Wherever a method is named below, the value is a machine-learned estimate of what it would give, not a calculation or measurement. Some random noise has been added.

In ML-estimated HSE06, the binding energy (drop in energy from two distant neutral defects to one neutral pair) associated with interstitial Na next to interstitial Ru in silicon is 1.1 eV.
Evaluating the pairing energy (isolated neutral defects minus neutral pair, positive if bound) for a complex of one Zr atom in place of a host Ge atom and one Mn atom in place of a host Si atom at nearest-neighbour separation in SiGe, ordered as zinc blende (the real alloy is random) with ML-estimated HSE06 gives 1.94 eV.
In ML-estimated r2SCAN, the interfacial segregation energy associated with O at an interstitial site in the interfacial region of Zr5Ge3 (Mn5Si3 type)/Si(111) (remark: an idealized interface) is about -1.34 eV.
Note on the Si-on-P substitution in the first coordination shell of Ta substituting for Ga in GaP (F-43m): pair binding energy (neutral charge states, negative if unbound) with ML-estimated HSE06 is about 2.10 eV.
Next is the nearest-neighbour configuration of substitutional O on the N site and O substituting for N in β-Si3N4, where ML-estimated HSE06 puts the neutral-pair binding energy (positive when the pair is more stable than its separate neutral parts) at 0.8 eV.
Entry for a vacant site bordered by one Bi in substitutional positions in Si (Fd-3m) after capturing one O atom in an interstitial position: ML-estimated HSE06 interstitial binding energy (relative to the existing neutral cluster and a distant neutral interstitial, positive if bound) = 1.9 eV.
Next is a substitutional Ge atom at the interface that Si(111) forms with YB2 (remark: an idealized interface), where ML-estimated r2SCAN puts the segregation energy (best interface site versus semiconductor bulk, negative values favour pile-up) at -0.3 eV.
